Estimated by a model fitted to DFT

Formula & Symmetry & Case & Theory & Result \\
\hline
ZrO2 & P21/c & B migration by the vacancy mechanism, monoclinic, on Zr's site, paired with a vacancy of Zr, charge -5 & estimated r2SCAN & migration barrier 2.16 eV \\
CdTe & F-43m & interstitial Be in charge state +2, zinc-blende & ML-estimated HSE06 & migration energy 0.74 eV \\
Si2N2O & Cmc21 & Se_N–V_N pair [+2], orthorhombic & estimated r2SCAN & energy barrier for diffusion (excluding formation) 4.39 eV \\
SiC & P63mc & mobile interstitial Ti with charge 0, 4H & surrogate r2SCAN & migration barrier 2.64 eV \\
zinc-blende BAs & - & -1 state of the Au interstitial & ML-r2SCAN & kinetic barrier to long-range diffusion 1.26 eV \\
zinc-blende AlAs & - & diffusing O interstitials in the 0 charge state & ML-estimated r2SCAN & long-range migration barrier 2.13 eV \\
MgO & Fm-3m & Cl migration by the interstitial mechanism, rock-salt, charge -1 & surrogate r2SCAN & migration barrier 1.63 eV \\
garnet Y3Al5O12 & - & vanadium interstitial migration, 2+ charge state & ML-HSE06 & migration barrier 1.16 eV \\